Values estimated by a neural network for possibly hypothetical materials.

When intermetallic Ca₃Zn₂Al₄ in #12 is calculated with ML-r²SCAN, the formation energy is -0.32 eV per atom. When intermetallic ScZn₆In₆ in #204 is calculated with ML-r²SCAN, the shear modulus is 19.6 GPa. When LiCo(CO₃)₂ in #148 is calculated with ML-r²SCAN+U and HSE06, the static dielectric constant is 7.1. We ran ML-r²SCAN+rVV10 on tetragonal NbAs(001)/tetragonal Ga₂Te₅(101) (remark: this method failed a lab check) and found that its work of separation is 2.73 J/m².